Formula, Theory, Valence offset (film less substrate) [eV]
Ba₂ZnN₂(110) on hexagonal molybdenum ditelluride (0001), ML-r2SCAN+rVV10 with HSE06 band edges, 0.51